At the ML-r²SCAN level, WNbB (Cmcm, #63) shows a minimum principal-axis bare plasma energy ħω_p,min of 4.4 eV.

According to ML-r²SCAN, NiScSi<sub>2</sub> (Immm, #71) has a minimum principal-axis bare plasma energy ħω_p,min of 2.9 eV.

According to ML-r²SCAN, Bi<sub>15</sub>Ni<sub>8</sub>Mg<sub>3</sub>La<sub>11</sub>P (R-3m, #166) has a minimum principal-axis bare plasma energy ħω_p,min of 1.0 eV.

According to ML-r²SCAN, Sc4Mo7WN12 (P-4m2) has a minimum principal-axis bare plasma energy ħω_p,min of 1.4 eV.

At the ML-r²SCAN level, Tb<sub>2</sub>Mg<sub>2</sub>InGaPW (P-6m2, #187) shows a minimum principal-axis bare plasma energy ħω_p,min of 1.7 eV.

At the ML-r²SCAN level, V2Ir2In (P4/mbm) shows a minimum principal-axis bare plasma energy ħω_p,min of 2.6 eV.

At the ML-r²SCAN level, MnFeZn6 (P4/mmm) shows a minimum principal-axis bare plasma energy ħω_p,min of 5.8 eV.

At the ML-r²SCAN level, Y<sub>2</sub>LaBa<sub>3</sub>C<sub>2</sub> (P4/nmm, #129) shows a minimum principal-axis bare plasma energy ħω_p,min of 0.9 eV.

According to ML-r²SCAN, Ni3CuZn4 (I4/mmm) has a minimum principal-axis bare plasma energy ħω_p,min of 5.6 eV.

At the ML-r²SCAN level, Er2UTa3Ru3 (Amm2) shows a minimum principal-axis bare plasma energy ħω_p,min of 2.2 eV.

According to ML-r²SCAN, La4Ni8GeB2 (Amm2) has a minimum principal-axis bare plasma energy ħω_p,min of 1.9 eV.

According to ML-r²SCAN, ZnRh<sub>4</sub>ScGe<sub>2</sub> (P4/mmm, #123) has a minimum principal-axis bare plasma energy ħω_p,min of 3.1 eV.

At the ML-r²SCAN level, CuMg<sub>4</sub>Sb (C2/c, #15) shows a minimum principal-axis bare plasma energy ħω_p,min of 3.2 eV.

At the ML-r²SCAN level, Cu<sub>2</sub>Ag<sub>7</sub>PdP<sub>2</sub> (I4/mmm, #139) shows a minimum principal-axis bare plasma energy ħω_p,min of 3.3 eV.

According to ML-r²SCAN, Al<sub>17</sub>ScY (R3m, #160) has a minimum principal-axis bare plasma energy ħω_p,min of 4.5 eV.

At the ML-r²SCAN level, Al<sub>4</sub>Fe<sub>2</sub>Sc (Pnnm, #58) shows a minimum principal-axis bare plasma energy ħω_p,min of 1.9 eV.

At the ML-r²SCAN level, AuIr<sub>16</sub>Hf<sub>2</sub>Ho<sub>18</sub> (Cmc2<sub>1</sub>, #36) shows a minimum principal-axis bare plasma energy ħω_p,min of 2.3 eV.

According to ML-r²SCAN, Mg9Ni14Ag9Ge2Pt11 (C2) has a minimum principal-axis bare plasma energy ħω_p,min of 3.2 eV.

At the ML-r²SCAN level, Ga<sub>5</sub>BaNiLa (Imm2, #44) shows a minimum principal-axis bare plasma energy ħω_p,min of 2.9 eV.

At the ML-r²SCAN level, Cu<sub>2</sub>Ge (Pmmn, #59) shows a minimum principal-axis bare plasma energy ħω_p,min of 6.4 eV.

At the ML-r²SCAN level, In<sub>8</sub>Al<sub>3</sub>Sr (R3, #146) shows a minimum principal-axis bare plasma energy ħω_p,min of 4.8 eV.

At the ML-r²SCAN level, Os<sub>2</sub>TiY (P4/mmm, #123) shows a minimum principal-axis bare plasma energy ħω_p,min of 5.8 eV.

According to ML-r²SCAN, GaLa<sub>2</sub>Si<sub>3</sub> (Fmmm, #69) has a minimum principal-axis bare plasma energy ħω_p,min of 3.6 eV.

At the ML-r²SCAN level, Al<sub>4</sub>AuMgGe<sub>2</sub> (R-3m, #166) shows a minimum principal-axis bare plasma energy ħω_p,min of 3.1 eV.

At the ML-r²SCAN level, CrNi<sub>6</sub>Ru (P4/mmm, #123) shows a minimum principal-axis bare plasma energy ħω_p,min of 4.2 eV.

According to ML-r²SCAN+rVV10, LaSbS (P4/nmm, #129) has a minimum principal-axis bare plasma energy ħω_p,min of 0.4 eV.

According to ML-r²SCAN, Y2PtCu (Amm2) has a minimum principal-axis bare plasma energy ħω_p,min of 3.3 eV.

According to ML-r²SCAN, Nb<sub>3</sub>Mo<sub>2</sub>V<sub>4</sub> (P-3m1, #164) has a minimum principal-axis bare plasma energy ħω_p,min of 5.6 eV.

At the ML-r²SCAN level, Mg5Al10Ag2Pt3 (I-4m2) shows a minimum principal-axis bare plasma energy ħω_p,min of 3.7 eV.

According to ML-r²SCAN+rVV10, InSn4Se5 (Immm) has a minimum principal-axis bare plasma energy ħω_p,min of 2.3 eV.

According to ML-r²SCAN, RhNi<sub>2</sub>Hf<sub>6</sub> (Immm, #71) has a minimum principal-axis bare plasma energy ħω_p,min of 1.8 eV.

At the ML-r²SCAN level, Cr<sub>3</sub>Ta<sub>2</sub>Hg<sub>4</sub> (P-3m1, #164) shows a minimum principal-axis bare plasma energy ħω_p,min of 2.2 eV.